# Output of a DFT surrogate for materials that may not exist (not first-principles results)

At the ML-r2SCAN meta-GGA level, the interface between NiZn and Si (111), with segregated Ti shows an interface energy of -0.1 J/m².
According to ML-r²SCAN+U, BaTi3Mn8O16 (space group Pmn2_1, orthorhombic) has a bulk modulus of 146 GPa.
According to ML-r²SCAN with hybrid band edges, the GaAs/a-Hf0.8Ti0.2O2 interface (remark: a learned potential made the glass; this method failed a lab check) has an electron barrier of 1.5 eV.
According to ML-G0W0 with spin-orbit coupling, Fr2TiTe3O12 (space group P-3, trigonal) has a predicted band gap of 4.3 eV.
According to ML-r²SCAN on a learned potential's paths, lanthanum vacancy hopping in La2W2S9 (space group Pmn2_1, orthorhombic) (ion charge: 3, path: the easiest) has a migration barrier of 1.6 eV.
According to ML-HSE06 hybrid DFT, NaYCd2S4 (space group P-3m1, trigonal) has a predicted band gap of 2.9 eV.
According to ML-r2SCAN meta-GGA, Sc3Si5 on AlN(10-10) has an interface energy of 1.4 J/m².
According to ML-r2SCAN meta-GGA, the a-Al2O3/VRu interface (remark: a learned potential made the glass; this method failed a lab check) has an effective work function of 4.2 eV.